{"compound": "hexagonal RbCd(CO₃)F", "space_group": "P6̄c2", "method": "ML-DFT-r2SCAN", "shear modulus [GPa]": 19.8}
{"compound": "monoclinic La₂ZrTiTe₈", "space_group": "P2/m", "method": "ML-DFT-r2SCAN", "B0 [GPa]": 34.2}